Values estimated by a neural network for known or invented materials (not first-principles results).

With ML-r²SCAN+rVV10, we obtain for Rb2CrTe2 [Immm] a bulk modulus B of 22 GPa.